Q: What does ML-r²SCAN+rVV10 and r²SCAN give for CaBa2Te3 (P-3m1)?
A: The polaronic binding energy of a hole is 35 meV.

Task: estimate the ML-DFT (r2SCAN) result for a ZnCaPF(112) slab (P4/nmm).
Answer: direction-averaged surface stress (tensile positive) 0.95 N/m

Q: What does ML-r²SCAN shifted to the HSE06 gap give for C16H12ClNOS (P-1)?
A: The predicted energy difference ΔE (absorption onset minus band gap) is 0.049 eV.

Task: estimate the ML-DFT (r2SCAN) result for MgGa6Sn2 (C2/m).
Answer: minimum principal-axis bare plasma energy ħω_p,min 6.13 eV